Machine-learned estimates follow: all values approximate what the named method would give, and none is a calculation or measurement. Some random noise has been added.

Next is Ag(111)/SrO-ended cubic perovskite-type SrTiO3(001) with Cl impurities at 1.1e15 cm⁻² between film and substrate (remark: this method failed a lab check: a work of adhesion's change between two substrates), where estimated r2SCAN+rVV10 puts the relaxed adhesion energy (work per area to split the interface, minimized over which surface keeps the impurity) at 1.04 J/m2.
This section concerns P occupying one Ge site sitting between the Mo3Si (A15) film and the Ge(110) surface (remark: an idealized interface), whose segregation energy (best interface site versus semiconductor bulk, negative values favour pile-up) in estimated r2SCAN is about -1.5 eV.
What does estimated r2SCAN give for the best-site segregation energy of the Al_i defect at the interface that Si(001) forms with Pb (fcc) (remark: an idealized interface)? about -2.3 eV.
Here the relaxed separation work (lower of the values for leaving the impurity on the film or on the substrate) for the Cu(111)/TiSi-ended Ti5Si3(0001) (Mn5Si3 structure) junction incorporating B at a dose of 1.0e15 cm^-2 (remark: this method has passed no lab check, and failed one on pairs that react) is given by estimated r2SCAN+rVV10 as about 3.71 J/m2.
The estimated r2SCAN+rVV10 prediction for the work of separation of NiAl(110) on Ta-ended Ta2B(001) (CuAl2 structure) with Cl at 0.21 monolayer coverage where the two meet (remark: this method has passed no lab check, and failed one on pairs that react) is 0.7 J/m².
The estimated r2SCAN+rVV10 result for the impurity-modified work of separation of a film of Co(0001) on Ta-ended tungsten carbide-type TaN(10-11) with 5.1e14 Al atoms per square centimetre at the interface (remark: this method has passed no lab check, and failed one on pairs that react) is 3.8 J/m².
In estimated HSE06, the binding energy (neutral pair relative to its separate neutral parts, positive if bound) associated with a single Si atom replacing N with a single Ta atom replacing Ga as its nearest neighbour in wurtzite GaN is 1.9 eV.
The estimated r2SCAN prediction for the segregation energy per atom (most stable interface position minus a position inside the semiconductor) of C at a site normally held by Si at the boundary between Si(001) and a film of Nb3Ge (remark: an idealized interface) is -1.1 eV.
The estimated HSE06 number for the defect-defect binding energy of the 1NN complex of a vacant In site with Ca at a site normally held by Ga in In0.5Ga0.5As, with In and Ga in alternate (001) planes (the real alloy is mostly random) (remark: all defects neutral) is 1.2 eV.
